| formula | theory | remark | interface separation energy [J m-2] |
|---|---|---|---|
| P42/mnm GeO2(100) on Pm-3m K3OI(100) | ML-r2SCAN+rVV10 | this method failed a lab check | 1.00 |
| Mg (0001)/AlGaAs2 (112) [zincblende (110)] interface | ML-r2SCAN+rVV10 | this method failed a lab check | 0.97 |
| InPO4 (010)/SrBi2O4 (100) interface | ML-r2SCAN+rVV10 | this method failed a lab check | 0.39 |
| Cu (111)/RbLaS2 (10-14) interface, fit 2 | ML-r2SCAN+rVV10 | this method failed a lab check | 0.89 |
| MnPt (110)/ZnSb (100) interface | ML-r2SCAN+rVV10 | this method failed a lab check | 2.13 |
| hexagonal GaN (0001)A/hexagonal CdSe (10-10) interface | ML-r2SCAN+rVV10 | this method failed a lab check | 1.40 |
| TaVO5 (100)/ZnF2 (110) interface | ML-r2SCAN+rVV10 | this method failed a lab check | 0.83 |
| Cmcm MgTi2O5(001) on R-3c Fe2O3(0001) | ML-r2SCAN+rVV10 | this method failed a lab check | 2.04 |